Machine-learning estimates, not calculations

## monoclinic HfO2 (P21/c), nearest-neighbor pair of a Na atom at an interstitial site and interstitial N
estimated HSE06 results
remark: shallow levels aren't counted
location of ε(+2/0) above the valence band edge: 2.26 eV

## beta-Ga2O3 (C2/m), nearest-neighbor pair of tantalum replacing a gallium atom and magnesium in place of one gallium atom
ML-estimated HSE06 results
remark: shallow levels aren't counted
energy of the +2/+1 transition above the valence band top: 0.15 eV

## HfZrO4 (Pc), 1NN complex of a single Be interstitial with one Be atom in place of a host Zr atom, an ordered alloy
ML-HSE06 results
remark: shallow levels aren't counted
location of ε(+3/+2) above the valence band edge: 0.41 eV